Surrogate-model predictions

Crystal & Symmetry & System & Functional & Remark & Result \\
\hline
SiGe, ordered as zinc blende (the real alloy is random) & - & Se_Si-V_Ge complex & surrogate HSE06 & shallow levels aren't counted & E(+1/0) − E_VBM 0.14 eV \\
tetragonal SrTiO3 & I4/mcm & C on the O site paired with Si in place of one Sr atom & estimated HSE06 & shallow levels aren't counted & (+6/+4) level measured from the valence band maximum 2.54 eV \\
diamond cubic Si & - & N_Si substitution paired with an extra, interstitial Mn atom & ML-predicted HSE06 & shallow levels aren't counted & +1/0 level, VBM-referenced 0.54 eV \\
3C-SiC & F-43m & B on the C site next to a Be_C substitution & surrogate HSE06 & shallow levels aren't counted & thermodynamic charge transition level (-1/-2) from the valence band 1.65 eV \\
alpha-Al2O3 & - & Ba on the Al site next to interstitial C & ML-HSE06 & shallow levels aren't counted & thermodynamic 0/-1 level above the valence band 4.4 eV \\
cubic BN & - & nearest-neighbour pair of an interstitial Li atom and the Cr_i defect & ML-estimated HSE06 & shallow levels aren't counted & thermodynamic charge transition level (+2/+1) from the valence band 3.14 eV \\
quartz (SiO2) & P3221 & Zn on Si's site next to a vacancy of Si & ML-estimated HSE06 & shallow levels aren't counted & transition level above valence band (0/-1) 2.27 eV \\
Hf0.5Zr0.5O2 in hafnia's polar orthorhombic form, with Hf and Zr in alternate (001) planes & - & complex of a Sb atom occupying a Zr site and Ti replacing a Hf atom & surrogate HSE06 & shallow levels aren't counted & transition level above valence band (0/-2) 4.04 eV \\
cuprite Cu2O & - & Sb on Cu's site next to interstitial N & estimated HSE06 & shallow levels aren't counted & thermodynamic +1/0 level above the valence band 1.64 eV \\
Si2N2O & Cmc21 & Ge on Si's site next to Ge on Si's site & ML-predicted HSE06 & shallow levels aren't counted & -2/-4 level relative to the VBM 6.22 eV \\
alpha-BeO & - & W-on-Be substitution and H at an interstitial site on neighbouring sites & surrogate HSE06 & shallow levels aren't counted & +3/+2 level, VBM-referenced 3.02 eV \\
bixbyite In2O3 & Ia-3 & Ta_In substitutional defect in the first coordination shell of N substituting for O & ML-HSE06 & shallow levels aren't counted & transition level for +3/+1 relative to the VBM 0.94 eV \\
w-AlN & - & single Mn interstitial next to the N_i defect & ML-HSE06 & shallow levels aren't counted & +2/+1 level relative to the VBM 1.53 eV \\
monoclinic ZrO2 & - & H_i defect with the Ag_Zr substitutional defect as its nearest neighbour & ML-predicted HSE06 & shallow levels aren't counted & thermodynamic +2/+1 level above the valence band 0.19 eV \\
ferroelectric orthorhombic HfO2 & - & C on O's site next to Lu on Hf's site & ML-HSE06 & shallow levels aren't counted & (+1/0) level measured from the valence band maximum 3.17 eV \\
zinc-blende ZnSe & - & Ba-on-Zn substitution in the first coordination shell of a single Zn vacancy & ML-estimated HSE06 & shallow levels aren't counted & thermodynamic charge transition level (0/-2) from the valence band 0.84 eV \\